# ML estimates for materials that may not exist

[ML-r²SCAN] Pd (Fm-3m), dilute Co solute: heat of solution ΔH_sol from the pure element = -0.13 eV
[ML-r²SCAN] MgGe2Bi2O8 (C2/c), at 300 K: κ_lat without phonon-isotope scattering = 1.50 W m-1 K-1
[ML-r²SCAN+rVV10, quasi-harmonic to first order] tetragonal Cu2Fe3S3 (I-4m2, tetragonal): r2SCAN-calculated average linear thermal expansivity at T = 300 K = 11.0 10⁻⁶/K
[ML-r²SCAN+rVV10] monoclinic Tl3SrBiTe4 (Cm, monoclinic): elastic shear modulus = 12.9 GPa
[ML-r²SCAN] monoclinic Rb2W2O7 (rubidium ditungstate) (P21/c, monoclinic): electron effective mass m* = 1.67 mₑ
[ML-r²SCAN+rVV10] monoclinic SbF3 (antimony(III) fluoride) (C2/m, monoclinic): electron effective mass m* = 1.23 mₑ
[ML-r²SCAN] trigonal Hf3V8Y (P3m1, trigonal): plasma energy = 2.16 eV
[ML-r²SCAN] W3Pd on a hafnium oxide substrate, with 4.5 interfacial O atoms per nm² (remark: a learned potential made the glass): unrelaxed W_sep = 2.95 J m⁻²
[ML-r²SCAN+rVV10] amorphous Ag77B15Al8 oxynitride with 46% N (remark: a learned potential made the glass): Young's modulus of elasticity = 62 GPa
[ML-r²SCAN+rVV10] Ni2PdTe6 (P21/c), (101) surface: workfunction = 4.87 eV
[ML-RPBE] rhombohedral NaTaI3Cl3 (R3m, rhombohedral), (11-20) face: adsorption energy of atomic oxygen at the GGA-RPBE level = 1.79 eV
[ML-r²SCAN] Sn dissolved in Ta at 700 K: free energy of grain boundary segregation = -0.44 eV